Machine-learning estimates, not calculations

Compound; Method; Remark; Result
trigonal barium zincate (0001) covered by loellingite iron diarsenide (010); surrogate r²SCAN+rVV10; -; ideal work of separation (W_sep) 0.94 J m⁻²
cubic V₃Sb(110) covered by hexagonal beryllium(10-11); surrogate r²SCAN+rVV10; -; ideal work of separation (W_sep) 4.58 J m⁻²
Pm-3m PrHg(111) on Im-3m Mo(111); surrogate r²SCAN+rVV10; -; ideal work of separation (W_sep) 3.18 J m⁻²
cubic lead titanate (110) covered by rhombohedral LaCuO₃(11-20); surrogate r²SCAN+rVV10; this method failed a lab check: work of separation; ideal work of separation (W_sep) 2.85 J m⁻²
orthorhombic phosphorus(010) covered by cubic potassium hexachloropalladate(IV) (111); surrogate r²SCAN+rVV10; -; ideal work of separation (W_sep) 0.28 J m⁻²
hexagonal Ta₂GaC(0001) covered by hexagonal PtSn(10-10); surrogate r²SCAN+rVV10; -; ideal work of separation (W_sep) 3.28 J m⁻²
tetragonal barium titanate (110) covered by cubic zinc aluminate (110); surrogate r²SCAN+rVV10; -; ideal work of separation (W_sep) 2.82 J m⁻²
cubic nickel monoaluminide (111) covered by cubic yttrium phosphide (100); surrogate r²SCAN+rVV10; -; ideal work of separation (W_sep) 2.06 J m⁻²
monoclinic zirconium tritelluride (001) covered by rock-salt thorium monophosphide (100); surrogate r²SCAN+rVV10; -; ideal work of separation (W_sep) 1.06 J m⁻²
Im-3m Mo(111) on Pm-3m YPd3(111); surrogate r²SCAN+rVV10; -; ideal work of separation (W_sep) 3.29 J m⁻²
P63/mmc Ti3Al(0001) on R-3m PdCoO2(01-15); surrogate r²SCAN+rVV10; -; ideal work of separation (W_sep) 5.03 J m⁻²
platinum(001)/tungsten dioxide (100); surrogate r²SCAN+rVV10; this method has passed no lab check, and failed one on pairs that react; separation work 2.26 J m⁻²
Pm-3m PrCd(111) on Pm-3m SrHg(110); surrogate r²SCAN+rVV10; -; ideal work of separation (W_sep) 1.4 J m⁻²
titanium disilicide (021) (Cmcm) covered by tetragonal tin(110); surrogate r²SCAN+rVV10; -; ideal work of separation (W_sep) 1.52 J m⁻²
fcc gold(111) covered by B2 YAg(110); surrogate r²SCAN+rVV10; -; ideal work of separation (W_sep) 2.88 J m⁻²
Im-3m Fe(110) on Pm-3m Mg3NF3(100); surrogate r²SCAN+rVV10; this method failed a lab check: work of separation; ideal work of separation (W_sep) 1.31 J m⁻²
monoclinic magnesium molybdate (110) covered by PuBr3-type dysprosium chloride (010); surrogate r²SCAN+rVV10; -; ideal work of separation (W_sep) 0.23 J m⁻²
cerium(111)/aluminum nitride (10−10); surrogate r²SCAN+rVV10; this method failed its lab check; separation work 2.37 J m⁻²
cubic LaPb₃(110) covered by tetragonal titanium trialuminide (101); surrogate r²SCAN+rVV10; -; ideal work of separation (W_sep) 1.94 J m⁻²
fluorite calcium fluoride (110) covered by tetragonal Hf₃Ge(110); surrogate r²SCAN+rVV10; this method failed a lab check: work of separation; ideal work of separation (W_sep) 1.28 J m⁻²
Cmcm FeAl6(001) on Pnma Nb2C(201); surrogate r²SCAN+rVV10; -; ideal work of separation (W_sep) 3.81 J m⁻²
hexagonal strontium(0001) covered by rhombohedral Bi₄Se₃(0001); surrogate r²SCAN+rVV10; -; ideal work of separation (W_sep) 1.95 J m⁻²
orthorhombic Ti₃B₄(001) covered by tetragonal ditantalum silicide (211); surrogate r²SCAN+rVV10; -; ideal work of separation (W_sep) 3.43 J m⁻²
P42/mnm CrO2(101) on I4/mcm CoSn2(100); surrogate r²SCAN+rVV10; -; ideal work of separation (W_sep) 1.53 J m⁻²